Machine-learning estimates, not calculations

Compound  Case  Functional  Binding energy (positive if they attract) (between neutral defects) [eV]
4H-SiC  substitutional As on the C site and the C monovacancy on neighbouring sites  estimated HSE06  2.08